Neural-network predictions for possibly hypothetical materials (not calculations)

Calculations on Cd2MnTe3 (space group P3m1) with ML-r2SCAN+rVV10 shifted to the HSE06 gap yield a refractive index n (λ → ∞) of 2.63.